In place of calculations or measurements, all entries below give a machine-learned model's estimate of what the named method would yield. Some random noise has been added.

The estimated DFT-HSE06 binding energy (neutral defects, energy cost of separating the pair) for the W_{i}–O_{P} complex in zinc-blende InP (F-43m) is 1.34 eV.
The table lists the estimated DFT-HSE06 binding energy (positive if they attract) (between neutral defects) for the Si-vacancy pair (Si_O–V_Y) in cubic yttrium oxide as 6.9 eV.
Checked the estimated DFT-HSE06 binding energy for neutral pair from neutral constituents (positive if bound) for the barium-silicon pair (Ba_Sc–Si_O) in cubic scandium sesquioxide (Ia-3) and got about 1.76 eV.
Property: pairing energy (energy cost of separating the pair) for neutral defects; system: a Mn interstitial defect adjacent to Sr incorporated on the Zr sublattice in monoclinic zirconium dioxide (P21/c, no. 14); estimated DFT-HSE06 value: 5.9 eV.
Based on estimated DFT-HSE06, the binding energy for 1L-MoSe2 with a single N atom replacing Se sitting right next to the F adatom (remark: all defects neutral) is estimated at about 1.7 eV.
The binding energy (positive if they attract) (between neutral defects) that estimated DFT-HSE06 assigns to Te on O's site next to interstitial Ru in monoclinic HfO2 (P21/c) is about 0.31 eV.
In the estimated DFT-HSE06 description of Au_W–Na_W in 2H-tungsten diselenide, the pairing energy for neutral pair from neutral constituents (> 0 is attractive) is 0.7 eV.
The complex binding energy (neutral defects, positive = bound) for Bi on S's site next to Si on S's site in 2H-MoS2 (P63/mmc), according to estimated DFT-HSE06, is 0.0 eV.
Next is a complex of Br on the O site and interstitial Cr in rutile titanium dioxide, where estimated DFT-HSE06 puts the association energy (neutral defects, isolated defects minus complex) at 0.0 eV.
The estimated DFT-HSE06 functional places the binding energy (positive if they attract) (between neutral defects) for a silicon substitutional on cerium paired with an interstitial tungsten atom in ceria (CeO$_{2}$) (Fm$\bar{3}$m) at 2.6 eV.
